According to ML-r²SCAN+rVV10, Al₂O₃(01-12) [R-3c] on an InS(101) [Pnnm] substrate (remark: this method failed a lab check) has a separation work of 0.92 J/m^2.
According to ML-r2SCAN meta-GGA, orthorhombic Au₄Mg₉Sc₁₁ (Cmmm, #65) has a heat of formation of -0.35 eV/atom.
According to an ML model of a dielectric-dependent hybrid + spin-orbit coupling, the interface of β-AlGaO₃ with β-(Al₀.₇₅In₀.₂₅)₂O₃, strained to β-In₀.₂₅Ga₁.₇₅O₃ (001) (remark: this method failed a lab check) has an E_c(β-Al₁.₅In₀.₅O₃) - E_c(β-AlGaO₃) of 0.02 eV.
At the ML-r2SCAN meta-GGA level, the (110) facet of tetragonal GaSr₃N₃ (P4/mmm, #123) shows a surface formation energy of 0.56 J/m^2.
According to ML-r²SCAN+rVV10, the (100) facet of cubic Cs₆Ge₁₃Al₄Sn₄As₁₃ (F-43m, #216) has a surface formation energy of 0.61 J/m^2.
At the ML model of a learned potential level, amorphous scandium silicon magnesium oxynitride (Sc₀.₄₂Si₀.₃₆Mg₀.₂₂O₁.₀₆₅N₀.₃₃₆) shows a volumetric mass density of 3.24 g/cm³.
At the ML-HSE06 hybrid DFT level, a C atom occupying a S lattice site in hexagonal WS₂ (P6₃/mmc, #194) (remark: further charges may be stable) shows a (0/-) thermodynamic transition level above the valence band edge of 0.50 eV.
At the ML-r²SCAN+rVV10 level, monoclinic C₁₄H₁₈As₄O₄ (P2₁/c, #14) shows an effective mass of electrons of 3.5 mₑ.
According to ML-HSE06 on a learned potential's paths, migration of the Se interstitial in tetragonal Ba₃Ge₂Si₂Se (I4cm, #108) (path: the easiest) has an E_m of 0.51 eV.
According to ML-r2SCAN meta-GGA, tetragonal BiRh₅Mg₂B₂ (P4/mbm, #127) has an estimated E_gap of 0.00 eV.
According to ML-r²SCAN+U+rVV10, rhombohedral CrIn₃Cl₆ (R-3c, #167) has an estimated E_gap of 1.48 eV.
According to ML-r2SCAN meta-GGA, the (001) facet of monoclinic ZrRu₃O (C2/m, #12) has a r2SCAN-calculated hydrogen adsorption energy ΔE_H of -0.70 eV.
At the ML-r2SCAN meta-GGA level, Zr16Si4C5N15 (P3m1) shows a K_0 of 251 GPa.
According to ML-r²SCAN with HSE06 band edges, a vanadium-on-O antisite in monoclinic V₄Nb₂TiZrO₁₃ (Cm, #8) (in the growth that favours it most) (remark: further charges may be stable) has a midgap formation energy of 3.54 eV.
According to ML-r2SCAN meta-GGA, the (0001) facet of rhombohedral Si₄TaC₄ (R-3m, #166) has a surface formation energy of 1.25 J/m^2.
At the ML-r²SCAN+rVV10 with HSE06 band edges level, AgMg(110) on ZrO2(−111) (baddeleyite structure) shows a φ_Bn of 0.99 eV.
According to ML-r2SCAN meta-GGA, tetragonal AgCaSeF (P4/nmm, #129) has an optical dielectric constant of 5.50.
According to ML-r²SCAN+rVV10, the (011) facet of orthorhombic CuSr₂InAs₂ (Pmmn, #59) has a surface formation energy of 0.78 J/m^2.
According to ML-r²SCAN with HSE06's shift, Ag₀.₆₂In₀.₃₄Sb₀.₀₄ amorphous alloy (remark: a learned potential made the glass; this method failed a lab check) has an estimated Tauc gap energy E_T of 1.65 eV.
At the ML-r²SCAN+rVV10 level, the (010) facet of monoclinic TiMgN₂ (Cc, #9) shows an ionization potential (IP) of 4.51 eV.
According to ML-r²SCAN+rVV10, monoclinic BaSe₂O₅ (C2/c, #15) has a valence-band hole effective mass of 3.3 mₑ.
According to ML-r²SCAN with HSE06 band edges, a C atom occupying a Te lattice site in rhombohedral GaCuTe₂ (R-3m, #166) (in the growth that favours it most) (remark: further charges may be stable) has a midgap formation energy of 3.46 eV.
At the ML-r²SCAN+U level, the (120) facet of orthorhombic Ni₅HfO₁₀B₂ (Pmc2₁, #26) shows an ionization potential (IP) of 4.70 eV.
At the ML-r2SCAN meta-GGA level, the (111) surface of Ti5Cu3 (Cmmm) shows a work function Φ of 3.76 eV.